Estimated by a model fitted to DFT

Task: estimate the estimated r2SCAN+rVV10 result for cubic LaMg₂(111) covered by ζ-Fe2N-type W₂C(010).
Answer: work per unit area to separate the interface into two free surfaces 3.61 J/m²

Q: What does estimated r2SCAN+rVV10 give for B2 PrCd(111) covered by D03 LaMg₃(111)?
A: The work per unit area to separate the interface into two free surfaces is 2.11 J/m².

Task: estimate the estimated r2SCAN+rVV10 result for cubic VH₂(110) covered by tetragonal InBi(102).
Answer: work per unit area to separate the interface into two free surfaces 1.06 J/m²

Task: estimate the estimated r2SCAN+rVV10 result for hexagonal Nb₅N₆(0001) covered by hexagonal Zn(0001).
Answer: work per unit area to separate the interface into two free surfaces 2.02 J/m²

Q: What does estimated r2SCAN+rVV10 give for orthorhombic Ag₃AsS₄(110) covered by monoclinic Ni₅Ge₃(110) (remark: this method failed a lab check: work of separation)?
A: The work per unit area to separate the interface into two free surfaces is 1.65 J/m².

Task: estimate the estimated r2SCAN+rVV10 result for rhombohedral KLaTe₂(0001) covered by cubic CaSe(100).
Answer: work per unit area to separate the interface into two free surfaces 0.2 J/m²

Q: What does estimated r2SCAN+rVV10 give for P-3m1 Ta2C(01-11) on P4/nmm LaSF(001) (remark: this method failed a lab check: work of separation)?
A: The work per unit area to separate the interface into two free surfaces is 1.42 J/m².

Q: What does estimated r2SCAN+rVV10 give for cubic C(111) covered by chalcopyrite CuBS₂(101)?
A: The work per unit area to separate the interface into two free surfaces is 2.48 J/m².

Task: estimate the estimated r2SCAN+rVV10 result for monoclinic SrAl₄O₇(110) covered by face-centered cubic Pt(110) (remark: this method failed a lab check: work of separation).
Answer: work per unit area to separate the interface into two free surfaces 1.9 J/m²

Q: What does estimated r2SCAN+rVV10 give for orthorhombic Ca₂Ge(100) covered by SiO₂(101) [I-42d]?
A: The work per unit area to separate the interface into two free surfaces is 2.3 J/m².

Task: estimate the estimated r2SCAN+rVV10 result for rhombohedral LaAlO₃(10-14) covered by rhombohedral MgPdF₆(01-12).
Answer: work per unit area to separate the interface into two free surfaces 1.65 J/m²

Task: estimate the estimated r2SCAN+rVV10 result for orthorhombic Rb₂P₃(001) covered by cubic Pd₃Sn(111) (remark: this method failed a lab check: work of separation).
Answer: work per unit area to separate the interface into two free surfaces 0.57 J/m²

Task: estimate the estimated r2SCAN+rVV10 result for hexagonal Nb₂AlC(10-10) covered by cubic MgAu(110).
Answer: work per unit area to separate the interface into two free surfaces 2.04 J/m²

Q: What does estimated r2SCAN+rVV10 give for trigonal TiSe₂(0001) covered by A15 Cr₃Si(111)?
A: The work per unit area to separate the interface into two free surfaces is 2.33 J/m².

Q: What does estimated r2SCAN+rVV10 give for rhombohedral AlF₃(01-12) covered by orthorhombic MgTi₂O₅(110)?
A: The work per unit area to separate the interface into two free surfaces is 1.06 J/m².

Q: What does estimated r2SCAN+rVV10 give for rhombohedral YOF(0001) covered by rhombohedral SrUO₄(01-12)?
A: The work per unit area to separate the interface into two free surfaces is 1.12 J/m².